Predictions of a model fitted to DFT.

Task: estimate the ML-HSE result for LiCr4Se5 in I-4.
Answer: predicted band gap 0.0 eV

Task: estimate the ML-HSE result for barium carbide in Pm-3m.
Answer: predicted band gap 3.2 eV

Q: What does ML-HSE give for Li4Ti5V3O16 in P2/m?
A: The predicted band gap is 1.0 eV.

Q: What does ML-HSE give for RbNa3Li12Si4Se16 in I4/m?
A: The predicted band gap is 3.4 eV.

Q: What does ML-HSE give for Li10Mg3Zn7Sb10 in Pmma?
A: The predicted band gap is 0.8 eV.

Q: What does ML-HSE give for Tl2PbPuS4 in P2/m?
A: The predicted band gap is 0.9 eV.

Task: estimate the ML-HSE result for Gd2SBr2 in R-3m.
Answer: predicted band gap 0.0 eV

Task: estimate the ML-HSE result for C3H3F3NNaO3S in Pnma.
Answer: predicted band gap 7.6 eV